monoclinic AgAcTi2O6 (P2/c, No. 13)
functional: ML-r²SCAN
predicted bandgap energy: 2.49 eV

Pd12In3Ga (P4/mmm)
functional: ML-r²SCAN
predicted bandgap energy: 0.00 eV

tetragonal Ni2BiAl3 (P4/mmm, No. 123)
functional: ML-r²SCAN
predicted bandgap energy: 0.00 eV

LaOsAs2 (P21/m)
functional: ML-r²SCAN
predicted bandgap energy: 0.00 eV

orthorhombic Pt2SnSe2 (Pbcn, No. 60)
functional: ML-r²SCAN
predicted bandgap energy: 0.00 eV

hexagonal Pd6SiAs2 (P-62m, No. 189)
functional: ML-r²SCAN
predicted bandgap energy: 0.00 eV

trigonal Na2Nb2Se3S (P3m1, No. 156)
functional: ML-r²SCAN
predicted bandgap energy: 0.71 eV

Li3GaTe4 (I-42m)
functional: ML-BEEF-vdW
predicted bandgap energy: 0.93 eV

Y2CuCoO5 (Pmn21)
functional: ML-r2SCAN+U
predicted bandgap energy: 1.01 eV

orthorhombic TiPoO4 (Cmc2_1, No. 36)
functional: ML-r²SCAN
predicted bandgap energy: 2.88 eV

orthorhombic Pd3RuB2 (Pmc2_1, No. 26)
functional: ML-r²SCAN
predicted bandgap energy: 0.00 eV

tetragonal V4Mo3 (I4/mmm, No. 139)
functional: ML-r²SCAN
predicted bandgap energy: 0.00 eV

Rb3La2AcTe6 (P21/c)
functional: ML-r2SCAN+rVV10
predicted bandgap energy: 1.98 eV

Y7Sc4AlP12 (Cm)
functional: ML-r2SCANh
predicted bandgap energy: 0.22 eV

rhombohedral Pd2SbSe6 (R-3, No. 148)
functional: ML-r2SCAN+rVV10
predicted bandgap energy: 0.00 eV

monoclinic FrClSe (Pm, No. 6)
functional: ML-r2SCAN+rVV10
predicted bandgap energy: 1.90 eV

monoclinic Ba12Hf6Zr5SiO36 (C2/m, No. 12)
functional: ML-r²SCAN
predicted bandgap energy: 3.88 eV

tetragonal TiTa2Nb2Ni14Se (I-4m2, No. 119)
functional: ML-r²SCAN
predicted bandgap energy: 0.00 eV

tetragonal Nb3Ni (P4/mmm, No. 123)
functional: ML-r²SCAN
predicted bandgap energy: 0.00 eV

KCr5Se8 (C2/m)
functional: ML-r2SCAN+rVV10
predicted bandgap energy: 0.52 eV

Fe2Co4SiAs (P4/mmm)
functional: ML-r²SCAN
predicted bandgap energy: 0.00 eV

monoclinic Sc2Si3Ag6Bi4Te12S6 (Cm, No. 8)
functional: ML-r²SCAN
predicted bandgap energy: 0.76 eV

tetragonal Sr2Sc3AgSn4 (P-4m2, No. 115)
functional: ML-r²SCAN
predicted bandgap energy: 0.00 eV

Sn3MoS6 (Amm2)
functional: ML-r2SCAN+rVV10
predicted bandgap energy: 0.14 eV

MnCrGa2Co2Cu2 (R3m)
functional: ML-r²SCAN
predicted bandgap energy: 0.00 eV

triclinic Al4Zn6Cr2B2O21 (P-1, No. 2)
functional: ML-r2SCAN+U
predicted bandgap energy: 1.44 eV

ScAu2Al (Fm-3m)
functional: ML-r²SCAN
predicted bandgap energy: 0.00 eV

Pr9Ba2N13 (P4/mmm)
functional: ML-r²SCAN
remark: 4f levels left out
predicted bandgap energy: 0.00 eV

Sr3Sb6BrF41 (C2)
functional: ML-r2SCAN+rVV10
predicted bandgap energy: 3.10 eV

rhombohedral SnAsSe3 (R-3, No. 148)
functional: ML-r2SCAN+rVV10
predicted bandgap energy: 0.14 eV

LiAu3 (P-6m2)
functional: ML-r²SCAN
predicted bandgap energy: 0.00 eV

orthorhombic Sc2In2SiTe4Se3 (Cmc2_1, No. 36)
functional: ML-r2SCAN+rVV10
predicted bandgap energy: 0.67 eV